Estimates from a network trained on simulations for materials that may not exist.

[ML-r2SCAN+rVV10] BaF2(111) with a Bi(0001) overlayer (remark: this method failed a lab check): interfacial cleavage energy = 0.2 J m-2
[ML-DFT (r2SCAN)] WAg6O6 in R-3: CBM effective mass = 0.7 m_e
[ML-r2SCAN with HSE06 band edges] Tb3CuSiSe7 in P63, Ni on Si's site, in the growth that favours it most (remark: further charges may be stable): ΔH_f (E_F = E_VBM + E_g/2) = 0.9 eV
[an ML model of a dielectric-dependent hybrid + spin-orbit coupling] AgNbO3/AgSbO3 on KTa0.25Nb0.75O3(001) (remark: this method failed a lab check): valence-band offset (AgNbO3 minus AgSbO3) = 0.1 eV
[ML-DFT (r2SCAN)] ErRu2Si2 in I4/mmm, neutral Ru vacancy, Ru-rich: energy of formation = 2.5 eV
[ML-DFT (r2SCAN)] WTa2Na8Se12 in Cc: optical dielectric constant calculated with r2SCAN = 4.6
[ML-DFT (r2SCAN)] TlAlF6 in R-3, (11-20) surface: surface formation energy = 0.7 J m-2
[ML-r2SCAN+rVV10 with HSE06 band edges] F-43m GaN(110) on Pna21 MgGeN2(010): valence-band offset (GaN minus MgGeN2) = 0.5 eV
[ML-r2SCAN+rVV10] glassy Si17Sn14Te69 (remark: a learned potential made the glass): mass density (ρ) = 5.2 g/cm^3
[ML-r2SCAN+rVV10] glassy 55ZrO2–27TeO2–18HfO2 (mol%) (remark: a learned potential made the glass): formation energy = -3.0 eV per atom
[ML-DFT (r2SCAN)] ZrP2O7 in C2/c: hole mass = 5 m_e
[ML-DFT (r2SCAN)] PbZn(BO3)2 in P2/c, (11-1) surface: ionization potential = 7.1 eV
[ML-r2SCAN on a learned potential's paths] PrMnSi2 in Cmcm, Si migration by the vacancy mechanism, path: the easiest: migration barrier = 0.9 eV
[ML-r2SCAN+rVV10] MgSrBaS3 in Pnma (remark: without LO-TO splitting): highest-frequency Γ mode without LO–TO splitting = 389 1/cm
[ML-r2SCAN+U] ScNiAgF6 in P-31c: bulk elastic modulus = 52 GPa
[an ML model of a dielectric-dependent hybrid + spin-orbit coupling] β-Al0.75Ga1.25O3/β-In0.25Ga1.75O3 on β-AlGaO3(010) (remark: this method failed a lab check): valence-band offset (β-Al0.75Ga1.25O3 minus β-In0.25Ga1.75O3) = 0.0 eV
[ML-DFT (r2SCAN)] W4HgS8 in Amm2: predicted electronic band gap = 1.0 eV
[ML-hybrid DFT (HSE06)] Cr2La2O7 in P-1: electronic dielectric constant = 4.7
[ML-hybrid DFT (HSE06)] V2O5 in Cc, Li interstitial (remark: further charges may be stable): (+1/0) donor level above the valence band = 2.6 eV
[ML-DFT (r2SCAN)] InCu6Co in P4/mmm: predicted electronic band gap = 0.0 eV
[ML-DFT (r2SCAN)] Pt alloyed with Ca (T = 800 K): free energy of grain boundary segregation = -0.8 eV
[ML-r2SCAN+rVV10] Ni(001) on TiB(101) (FeB structure) (remark: this method failed a lab check): interfacial cleavage energy = 4.7 J m-2
[ML-HSE06 + spin-orbit coupling] GaAs/InGaP (In fraction 0.375) heterostructure on a (001) In0.25Ga0.75As substrate (remark: this method failed a lab check): valence-band offset (GaAs minus In0.375Ga0.625P) = 0.4 eV
[ML-r2SCAN+U and HSE06] CoRbO2 in P4/nmm: electronic dielectric constant = 3.6
[ML-DFT (r2SCAN)] AlHg2AgTe4 in I-42m: optical dielectric constant calculated with r2SCAN = 11
[ML-DFT (r2SCAN)] amorphous HfO2 covered by Sb3Tc (remark: a learned potential made the glass; this method failed a lab check): gate electrode EWF = 4.7 eV
[ML-r2SCAN+D4] Cd(OH)Br in P4/nmm (remark: without LO-TO splitting): highest-frequency Γ mode without LO–TO splitting = 3654 1/cm
[ML-r2SCAN+rVV10] Au2Ca3 (10-11) surface in R-3: vacuum work function = 3.0 eV
[ML-r2SCAN+rVV10] amorphous Zr24In7S62Si7 (remark: a learned potential made the glass): formation energy = -1.2 eV per atom
[ML-HSE06 + spin-orbit coupling] Al0.3125Ga0.6875As0.75Sb0.25/InP heterostructure on a (001) In0.25Al0.75P substrate (remark: this method failed a lab check): conduction-band offset (InP minus Al0.3125Ga0.6875As0.75Sb0.25) = -0.4 eV
[ML-r2SCAN+U+rVV10] W2Rb4OCl10 in I4/mmm: CBM effective mass = 11 m_e
[ML-HSE06 + spin-orbit coupling] Al0.5Ga0.5As0.8125P0.1875/GaP on GaAs(001) (remark: this method failed a lab check): conduction-band offset (GaP minus Al0.5Ga0.5As0.8125P0.1875) = -0.2 eV